Surrogate-model predictions for real and hypothetical materials

Calculations on KBaCeO4 (C2221) with ML-r²SCAN+U yield an estimated band gap of 2.10 eV.

With ML-r²SCAN, we obtain for B1 C8 S6 W5 (Cmcm, No. 63) an estimated band gap of 0.00 eV.

Calculations on amorphous silicon-arsenic-tellurium-selenium-sulfur (15 at.% Si, 20 at.% As, 43 at.% Te, 7 at.% Se and 15 at.% S) with ML-r²SCAN+D3 (remark: a learned potential made the glass) yield a formation energy of -0.08 eV/atom.

With ML-r²SCAN with HSE06 band edges, we obtain for Hf5Si3 on an InGaAs2(001) substrate (remark: this method failed a lab check) an electron barrier of -0.05 eV.

Calculations on amorphous SiO2/HfO2 with a mixed-oxide dipole layer (75% Sr, 25% Ga) with ML-r²SCAN (remark: a learned potential made the glass; this method failed a lab check; the HfO2 is largely crystalline) yield a threshold shift of -0.889 V.

With ML-r²SCAN with HSE06 band edges, we obtain for substitutional antimony on the oxygen site (SbO) in Ag1 Bi3 O10 P2 (P1, No. 1) (remark: further charges may be stable) a transition level above valence band (0/-1) of 1.73 eV.

Calculations on Ag1 Ca2 S8 Sn2 Zn3 (P-1, No. 2) with ML-r²SCAN+rVV10 (remark: without LO-TO splitting) yield a highest zone-center phonon of 334 cm-1.

Calculations on substitutional silver on the cadmium site (AgCd) in CdMn3Te4 (cadmium manganese telluride) (P-43m, No. 215) with ML-HSE (remark: further charges may be stable) yield a transition level above valence band (+1/0) of 0.03 eV.